Rough figures, taken from calculations and perturbed at random

## α-quartz SiO2, N_O substitution beside aluminum replacing a silicon atom
approximate HSE06 results
remark: the host may rearrange around Al_Si–N_O(+2)
transition level above valence band (+2/+1): 0.63 eV

## silicon, S at a site normally held by Si as a nearest neighbour of B on the Si sublattice
approximate HSE06 results
binding energy (positive if they attract) (B_Si(-1) + S_Si(+1) → B_Si–S_Si(0)): -0.22 eV

## 4H-SiC [P63mc], nearest-neighbour configuration of Si at a site normally held by C and a single C interstitial
approximate HSE06 results
remark: Si_C–C_i(+2) has rearranged away from the named sites
fixed-charge binding energy (q = +2): 3.18 eV

## wurtzite AlN [P63mc], 1NN complex of the Li-on-Al substitution with a single S atom replacing N
approximate HSE06 results
reaction energy gain for Li_Al(0) + S_N(+1) → Li_Al–S_N(+1): 1.32 eV